These calculated values have been blurred a little, so none is exact.

Approximate dielectric-dependent hybrid + spin-orbit coupling | the Sr0.5Pb0.5Sn0.5Ti0.5O3/BiScO3 heterojunction on PbTiO3(001) | VBO (Sr0.5Pb0.5Sn0.5Ti0.5O3 − BiScO3) | -0.3 eV
When the Si1−xGex (x = 0.84375)/Ge heterojunction on Ge(001) is treated with approximate HSE06 + spin-orbit coupling, the VBO (Si0.15625Ge0.84375 − Ge) is -0.11 eV.
Approximate HSE06 + spin-orbit coupling VBO (Zn0.375Cd0.625Se − MgSe) for Zn0.375Cd0.625Se/MgSe on InP(001): about 0.95 eV.
The short answer is that the approximate dielectric-dependent hybrid + spin-orbit coupling VBO (β-Al0.75Ga1.25O3 − β-Ga2O3) for β-Al0.75Ga1.25O3/β-Ga2O3 on β-Al0.5Ga1.5O3(001) (remark: this method failed a lab check: barrier for holes) is 0.10 eV.
Property: VBO (NaTaO3 − K0.5Na0.5TaO3); system: the NaTaO3/KxNa1−xTaO3 (x = 0.5) heterojunction on NaTaO3(001); approximate dielectric-dependent hybrid + spin-orbit coupling value: -0.15 eV.
Note on the HgxZn1−xSe (x = 0.25)/ZnxMg1−xSe (x = 0.9375) heterojunction on GaAs(001): VBO (Hg0.25Zn0.75Se − Zn0.9375Mg0.0625Se) with approximate HSE06 + spin-orbit coupling is 0.35 eV.
Within approximate HSE06 + spin-orbit coupling, the VBO (Zn0.6875Cd0.3125S − GaAs0.9375P0.0625) for the ZnxCd1−xS (x = 0.6875)/GaAs1−xPx (x = 0.0625) heterojunction on MgS(110) comes to -1.48 eV.
Here the VBO (GaAs − In0.375Al0.625P) for the GaAs/InxAl1−xP (x = 0.375) heterojunction on GaAs(001) is given by approximate HSE06 + spin-orbit coupling as 1.1 eV.
If approximate HSE06 + spin-orbit coupling is used for the InxGa1−xP (x = 0.3125)/ZnxMg1−xSe (x = 0.875) heterojunction on In0.3125Ga0.6875P(110), the resulting VBO (In0.3125Ga0.6875P − Zn0.875Mg0.125Se) is about 0.2 eV.
Q: What is the approximate HSE06 + spin-orbit coupling VBO (GaAs0.625Sb0.375 − AlAs0.5625Sb0.4375) for the GaAs1−xSbx (x = 0.375)/AlAs1−xSbx (x = 0.4375) heterojunction on GaAs0.625Sb0.375(001)? A: 0.37 eV.
Q: What is the approximate HSE06 + spin-orbit coupling VBO (Al0.375Ga0.625As − In0.125Al0.125Ga0.75As0.8125P0.1875) for the AlxGa1−xAs (x = 0.375)/In0.125Al0.125Ga0.75As0.8125P0.1875 heterojunction on GaAs(001)? A: 0.1 eV.
Going by approximate dielectric-dependent hybrid + spin-orbit coupling, the VBO (KTaO3 − YScO3) for the KTaO3/YScO3 heterojunction on LaGaO3(001) should be about -0.2 eV.
Applied to the Ge/InxAl1−xAs (x = 0.125) heterojunction on Ge(110), approximate HSE06 + spin-orbit coupling gives the VBO (Ge − In0.125Al0.875As) as 0.77 eV.
System: the CdTe/HgxCd1−xTe (x = 0.5) heterojunction on CdTe(001); functional: approximate HSE06 + spin-orbit coupling; VBO (CdTe − Hg0.5Cd0.5Te): -0.4 eV.
For the InAs1−xPx (x = 0.4375)/AlAs1−xSbx (x = 0.4375) heterojunction on InP(001), the approximate HSE06 + spin-orbit coupling VBO (InAs0.5625P0.4375 − AlAs0.5625Sb0.4375) is -0.07 eV.
